Machine-learning estimates, not calculations

Compound; Symmetry; Case; Theory; Remark; Result
wurtzite GaN; -; Sb_Ga-Se_N pair; estimated HSE06; shallow levels aren't counted; thermodynamic charge transition level (+3/+1) from the valence band 2.88 eV
2H-MoS2; -; 1NN complex of O on the S sublattice with the Mg-on-Mo substitution; surrogate HSE06; -; binding energy of the complex formed via Mg_Mo(-2) + O_S(0) → Mg_Mo–O_S(-2) 0.63 eV
bcc Mo; -; C(Mo) diffusing via V(Mo); ML-estimated r2SCAN; -; energy barrier for diffusion (excluding formation) 1.53 eV
3C-SiC; -; Ge substituting for C and the Be-on-Si substitution side by side; ML-HSE06; shallow levels aren't counted; distance of the +1/0 level below the conduction band 1.81 eV
w-AlN; -; Nb_Al-Mn_i complex; surrogate HSE06; shallow levels aren't counted; position of the +2/+1 level above the VBM 2.7 eV
polar orthorhombic HfO2; -; Lu_Hf-Si_Hf complex; estimated HSE06; -; energy released by the reaction Lu_Hf(-1) + Si_Hf(-1) → Lu_Hf–Si_Hf(-2) 0.06 eV
α-Al2O3; R-3c; Fe on the Al site beside Ba on the Al site; ML-predicted HSE06; -; binding energy (positive if they attract) (Ba_Al(0) + Fe_Al(0) → Ba_Al–Fe_Al(0)) 0.92 eV
α-quartz SiO2; -; Zn in place of one Si atom beside Fe in place of one Si atom; surrogate HSE06; -; energy gain upon Fe_Si(-1) + Zn_Si(-1) → Fe_Si–Zn_Si(-2) 0.16 eV
InP; F-43m; interstitial Al, q = +3, zinc-blende; ML-estimated r2SCAN; -; long-range migration barrier 1.41 eV
cubic Sc2O3; Ia-3; Sn substituting for Sc immediately neighbouring substitutional Cd on the Sc site; ML-HSE06; shallow levels aren't counted; ε(0/-2) − E_V 4.56 eV
sphalerite ZnSe; -; Zr on Zn's site next to interstitial Na; ML-predicted HSE06; shallow levels aren't counted; transition level above valence band (+2/+1) 1.43 eV
β-Si3N4; -; complex of a single H interstitial and the Br-on-N substitution at nearest-neighbour separation; surrogate HSE06; -; charge-conserving binding energy for Br_N(+2) + H_i(+1) → Br_N–H_i(+3) -1.15 eV